Surrogate-model predictions

When vanadium at an interstitial site next to H at an interstitial site in monoclinic zirconium dioxide is calculated with estimated HSE06 (remark: shallow levels aren't counted), the (2+/3+) thermodynamic transition level above the valence band edge is 2.92 eV.

We ran ML-predicted HSE06 on substitutional silver on the gallium sublattice next to germanium on the gallium site in hexagonal GaN (remark: shallow levels aren't counted) and found that its energy of the 0/-1 transition above the valence band top is 1.23 eV.

When Cl on O's site next to interstitial Be in α-Al2O3 in R-3c is calculated with surrogate HSE06 (remark: shallow levels aren't counted), the transition level for +3/+1 relative to the VBM is 5.42 eV.